{"formula": "C18H42O2OsAs2", "sg": "P-1", "xc": "ML-r²SCAN+rVV10 shifted to the HSE06 gap", "predicted onset above band gap [eV]": 0.095}
{"formula": "SrMg(CO3)2", "sg": "R-3m", "xc": "ML-r²SCAN shifted to the HSE06 gap", "predicted onset above band gap [eV]": 1.017}
{"formula": "BaV2O6", "sg": "Aea2", "xc": "ML-r²SCAN shifted to the HSE06 gap", "predicted onset above band gap [eV]": 0.190}
{"formula": "K3Rb2Sb5Se10O40", "sg": "P1", "xc": "ML-r²SCAN shifted to the HSE06 gap", "predicted onset above band gap [eV]": 0.209}
{"formula": "Cs2KNp3O12", "sg": "R-3m", "xc": "ML-r²SCAN shifted to the HSE06 gap", "predicted onset above band gap [eV]": 0.356}
{"formula": "CH2MgS3", "sg": "R-3", "xc": "ML-r²SCAN+U+rVV10 shifted to the HSE06 gap", "predicted onset above band gap [eV]": 0.175}
{"formula": "Li3Si3SbS3", "sg": "P4_2/mcm", "xc": "ML-r²SCAN shifted to the HSE06 gap", "predicted onset above band gap [eV]": 0.711}
{"formula": "Ba3Cr2O8", "sg": "C2", "xc": "ML-r²SCAN+U shifted to the HSE06 gap", "predicted onset above band gap [eV]": 0.075}
{"formula": "SrH2P4O12", "sg": "P2_1/c", "xc": "ML-r²SCAN shifted to the HSE06 gap", "predicted onset above band gap [eV]": 0.751}
{"formula": "AgV2(PSe4)(P2Se7)", "sg": "C2/c", "xc": "ML-r²SCAN+U shifted to the HSE06 gap", "predicted onset above band gap [eV]": 0.070}
{"formula": "C9H8BrSO2", "sg": "P-1", "xc": "ML-r²SCAN+rVV10 shifted to the HSE06 gap", "predicted onset above band gap [eV]": 0.072}
{"formula": "Sr2ZnPbWO8", "sg": "P2_1", "xc": "ML-r²SCAN shifted to the HSE06 gap", "predicted onset above band gap [eV]": 0.353}